Approximate values: calculated results with some random noise added.

The approximate r2SCAN result for the relative energy for Ga-site substitution in the fourth GaAs atomic layer (main interface site = 0) of Zn replacing Al or Ga at the interface of Al$_{0.5}$Ga$_{0.5}$As grown on GaAs(001) (1.56×10¹⁴ per cm²) is -0.03 eV.
In the approximate PBE0 description of Mg on Zr's site next to Si on Zr's site in monoclinic ZrO2 (P21/c) (remark: the host may rearrange around Mg_Zr–Si_Zr(0)), the charge-state transition level (2−/0) referenced to the VBM is 1.7 eV.
Approximate HSE06 | the Hf vacancy in monoclinic HfZrO$_{4}$ (Pc, #7, an ordered alloy) (remark: v_Hf can rearrange into a lower defect) | metastable charge-state transition level (3−/2−) under the CBM | 3.27 eV
We consider V$_\text{Zr}$-mediated Mg$_\text{Zr}$ diffusion in monoclinic ZrO$_{2}$ (P2$_{1}$/c, #14, monoclinic, q = -6) (remark: The guest and the vacancy have formal charges of one sign, so they may repel, and be kept together only by the definition), for which the approximate r2SCAN upper limit of the migration energy for three-dimensional diffusion is 3.0 eV.
The entry for a complex of C substituting for O and Ti substituting for In in bixbyite In$_{2}$O$_{3}$ records the approximate HSE06 E$_{b}$ for neutral pair from neutral constituents (energy released on pairing) as about 0.8 eV.
At the approximate HSE06 level, the E$_{b}$ for neutral pair from neutral constituents (energy released on pairing) for a complex of Be substituting for In and N substituting for P in zinc blende InP (F$\bar{4}$3m, #216) is 0.03 eV.
Here the metastable charge-state transition level (2−/−) referenced to the VBM for a complex of S substituting for O and an O interstitial in low quartz (SiO$_{2}$) is given by approximate HSE06 as about 5.20 eV.
The predicted segregation energy normalized by the number of defects for the W Σ5(310) grain boundary with substitutional S at the tight site, using approximate r2SCAN, is -3.46 eV.
For the metastable charge-state transition level (0/+) under the CBM of a complex of F substituting for O and Si substituting for Sc in cubic Sc$_{2}$O$_{3}$, approximate HSE06 yields 1.0 eV.
Within approximate r2SCAN, the metastable charge-state transition level (−/0) referenced to the VBM for F on O's site next to a vacancy of Si in ZrSiO4 (I41/amd) (remark: F_O–v_Si can rearrange into a lower defect) comes to about 2.1 eV.
Result for a complex of C substituting for O and La substituting for Zr in monoclinic HfZrO$_{4}$ (Pc, #7, an ordered alloy), approximate PBE0 level, charge-state transition level (3−/−) referenced to the VBM: 4.2 eV.
The dopant segregation energy (interface minus Si bulk) for the Si$_{0.5}$Ge$_{0.5}$/Si(111) heterojunction with H incorporated interstitially at the interface (1.95×10¹⁴ per cm²) (remark: the alloy is an ordered stand-in), according to approximate HSE06, is about -0.09 eV.
Approximate HSE06 puts the dopant segregation energy (interface minus Si bulk) for Mg replacing Ge or Si at the interface between Ge and the Si(111) substrate (1.95×10¹⁴ per cm²) at -0.93 eV.
What does approximate r2SCAN give for the segregation energy from bulk AlN of the hydrogen interstitial at the interface between AlN and the GaN(0001) substrate (2.85×10¹⁴ per cm²)? -0.04 eV.
Approximate HSE06 puts the metastable charge-state transition level (2−/−) under the CBM for a complex of P substituting for Si and Ti substituting for Si in beta-Si$_{3}$N$_{4}$ (P6$_{3}$/m, #176) at about 1.94 eV.
Q: What is the approximate r2SCAN+rVV10 with HSE06 band edges electron barrier from Cu$_{2}$WS$_{4}$ into BiTeI for the 2D heterostructure BiTeI/Cu$_{2}$WS$_{4}$? A: -1.07 eV.
Here the E$_{b}$ for neutral pair from neutral constituents (energy released on pairing) for a complex of O substituting for As and O substituting for As in ZB GaAs (remark: the host may rearrange around O_As–O_As(0)) is given by approximate HSE06 as 1.23 eV.
